Machine-learning estimates, not calculations

formula & symmetry & system & functional & result \\
\hline
rutile SnO$_{2}$ & - & nearest-neighbor Ca$_\text{Sn}$–Sc$_\text{Sn}$ pair & ML-estimated HSE06 & complex binding energy for Ca$_\text{Sn}^{-}$ + Sc$_\text{Sn}^{-}$ ⇌ (Ca$_\text{Sn}$-Sc$_\text{Sn}$)$^{2-}$ (positive means attraction) 0.2 eV \\
HfO$_{2}$ & Pca2$_{1}$, orthorhombic & nearest-neighbor Re$_\text{Hf}$–H$_\text{i}$ pair & ML-predicted HSE06 & complex binding energy for Re$_\text{Hf}^{0}$ + H$_\text{i}^{-}$ ⇌ (Re$_\text{Hf}$-H$_\text{i}$)$^{-}$ (positive means attraction) 0.41 eV \\
c-BN & - & nearest-neighbor Be$_\text{B}$–I$_\text{N}$ pair & estimated HSE06 & complex binding energy for neutral defects (positive means attraction) 6.4 eV \\
rutile TiO$_{2}$ & - & nearest-neighbor Si$_\text{Ti}$–Va$_\text{Ti}$ pair & ML-estimated HSE06 & complex binding energy for Si$_\text{Ti}^{0}$ + Va$_\text{Ti}^{0}$ ⇌ (Si$_\text{Ti}$-Va$_\text{Ti}$)$^{0}$ (positive means attraction) 0.31 eV \\
diamond cubic Si & Fd-3m & Cr on Si's site next to interstitial F & ML-estimated HSE06 & complex binding energy for Cr$_\text{Si}^{0}$ + F$_\text{i}^{+}$ ⇌ (Cr$_\text{Si}$-F$_\text{i}$)$^{+}$ (positive means attraction) 0.85 eV \\
B1 MgO & - & nearest-neighbor Al$_\text{Mg}$–Hf$_\text{Mg}$ pair & surrogate HSE06 & complex binding energy for Fermi energy at the valence band edge (positive means attraction) -0.7 eV \\
monoclinic ZrO2 & P21/c & W on Zr's site next to interstitial H & surrogate HSE06 & complex binding energy for W$_\text{Zr}^{+}$ + H$_\text{i}^{+}$ ⇌ (W$_\text{Zr}$-H$_\text{i}$)$^{2+}$ (positive means attraction) -0.02 eV \\
diamond-cubic Ge & Fd$\bar{3}$m, cubic & In at a substitutional site paired with vanadium at an interstitial site & ML-predicted HSE06 & complex binding energy for In$_\text{Ge}^{-}$ + vanadium$_\text{i}^{2+}$ ⇌ (In$_\text{Ge}$-vanadium$_\text{i}$)$^{+}$ (positive means attraction) 0.81 eV \\
β-Ga$_{2}$O$_{3}$ & - & nearest-neighbor W$_\text{Ga}$–Va$_\text{Ga}$ pair & ML-HSE06 & complex binding energy for W$_\text{Ga}^{3+}$ + Va$_\text{Ga}^{-}$ ⇌ (W$_\text{Ga}$-Va$_\text{Ga}$)$^{2+}$ (positive means attraction) 2 eV \\
rutile GeO$_{2}$ & - & nearest-neighbor Be$_\text{Ge}$–N$_\text{i}$ pair & ML-estimated HSE06 & complex binding energy for Fermi energy at mid-gap (positive means attraction) 2.29 eV \\
ZB InP & - & nearest-neighbor C$_\text{In}$–Mn$_\text{i}$ pair & ML-predicted HSE06 & complex binding energy for C$_\text{In}^{+}$ + Mn$_\text{i}^{+}$ ⇌ (C$_\text{In}$-Mn$_\text{i}$)$^{2+}$ (positive means attraction) 0.52 eV \\
CuAu-I ordered GaInAs$_{2}$ & P$\bar{4}$m2, tetragonal & nearest-neighbor Sb$_\text{Ga}$–Si$_\text{As}$ pair, chemically ordered alloy & ML-estimated HSE06 & complex binding energy for Sb$_\text{Ga}^{2+}$ + Si$_\text{As}^{-}$ ⇌ (Sb$_\text{Ga}$-Si$_\text{As}$)$^{+}$ (positive means attraction) 0.89 eV \\
α-Al$_{2}$O$_{3}$ & - & nearest-neighbor Fe$_\text{Al}$–Ti$_\text{Al}$ pair & estimated HSE06 & complex binding energy for neutral defects (positive means attraction) 0.62 eV \\
β-Si3N4 & P63/m & Al on Si's site next to interstitial C & ML-HSE06 & complex binding energy for Al$_\text{Si}^{-}$ + C$_\text{i}^{2+}$ ⇌ (Al$_\text{Si}$-C$_\text{i}$)$^{+}$ (positive means attraction) 1.71 eV \\
zinc-blende GaAs & - & nearest-neighbor Te$_\text{As}$–C$_\text{i}$ pair & estimated HSE06 & complex binding energy for neutral defects (positive means attraction) 0.86 eV \\
2H-WS$_{2}$ & - & nearest-neighbor Nb$_\text{W}$–Ta$_\text{W}$ pair & estimated HSE06 & complex binding energy for Nb$_\text{W}^{-}$ + Ta$_\text{W}^{-}$ + h⁺ ⇌ (Nb$_\text{W}$-Ta$_\text{W}$)$^{-}$ (positive means attraction) -0.29 eV \\
diamond (C) & - & nearest-neighbor Sn$_\text{C}$–Cu$_\text{i}$ pair & ML-HSE06 & complex binding energy for Sn$_\text{C}^{0}$ + Cu$_\text{i}^{0}$ ⇌ (Sn$_\text{C}$-Cu$_\text{i}$)$^{0}$ (positive means attraction) 0.05 eV \\
zinc-blende SiGe & - & nearest-neighbor F$_\text{Si}$–O$_\text{i}$ pair, chemically ordered alloy & surrogate HSE06 & complex binding energy for F$_\text{Si}^{+}$ + O$_\text{i}^{0}$ ⇌ (F$_\text{Si}$-O$_\text{i}$)$^{+}$ (positive means attraction) 1.13 eV \\
bixbyite In$_{2}$O$_{3}$ & Ia$\bar{3}$, cubic & nearest-neighbor Be$_\text{In}$–F$_\text{i}$ pair & ML-predicted HSE06 & complex binding energy for Be$_\text{In}^{0}$ + F$_\text{i}^{-}$ ⇌ (Be$_\text{In}$-F$_\text{i}$)$^{-}$ (positive means attraction) 0.58 eV \\
wurtzite ZnO & P63mc & In on Zn's site next to interstitial C & ML-estimated HSE06 & complex binding energy for In$_\text{Zn}^{+}$ + C$_\text{i}^{+}$ ⇌ (In$_\text{Zn}$-C$_\text{i}$)$^{2+}$ (positive means attraction) -0.56 eV \\
wurtzite AlN & - & nearest-neighbor Be$_\text{Al}$–N$_\text{Al}$ pair & surrogate HSE06 & complex binding energy for Be$_\text{Al}^{0}$ + N$_\text{Al}^{2+}$ ⇌ (Be$_\text{Al}$-N$_\text{Al}$)$^{2+}$ (positive means attraction) 0.71 eV \\
hexagonal GaN & - & nearest-neighbor Fe$_\text{i}$–O$_\text{i}$ pair & ML-estimated HSE06 & complex binding energy for Fe$_\text{i}^{+}$ + O$_\text{i}^{2-}$ ⇌ (Fe$_\text{i}$-O$_\text{i}$)$^{-}$ (positive means attraction) 1.64 eV \\
Si$_{2}$N$_{2}$O & Cmc2$_{1}$, orthorhombic & nearest-neighbor As$_\text{O}$–Mn$_\text{Si}$ pair & estimated HSE06 & complex binding energy for As$_\text{O}^{0}$ + Mn$_\text{Si}^{-}$ ⇌ (As$_\text{O}$-Mn$_\text{Si}$)$^{-}$ (positive means attraction) 1.07 eV \\
rhombohedral AlLaO$_{3}$ & - & nearest-neighbor As$_\text{Al}$–Va$_\text{Al}$ pair & ML-HSE06 & complex binding energy for As$_\text{Al}^{2+}$ + Va$_\text{Al}^{3-}$ ⇌ (As$_\text{Al}$-Va$_\text{Al}$)$^{-}$ (positive means attraction) 1.03 eV \\